Calculated results with some random noise added

wurtzite aluminum nitride, complex formed by a Ti-for-Al substitution and a Li-for-Al substitution
functional: approximate DFT-HSE06
transition level below conduction band (+1/0): 5.14 eV

alpha-Al2O3 (R-3c), Si on Al's site next to a vacancy of Al
functional: approximate DFT-HSE06
remark: Si_Al–v_Al can rearrange into a lower defect
transition level below conduction band (+1/0): 7.1 eV

beta-silicon nitride, complex formed by a P-for-Si substitution and an O-for-N substitution
functional: approximate DFT-HSE06
transition level below conduction band (0/-2): 0.87 eV

diamond cubic silicon (Fd3̄m), complex formed by a substitutional S dopant and a substitutional C dopant
functional: approximate DFT-HSE06
transition level below conduction band (+1/0): 1.15 eV